Ti₂Hf₅Re₄ in P1 was studied in ML-r²SCAN, where its maximum plasma energy ħω_p equals 3.28 eV.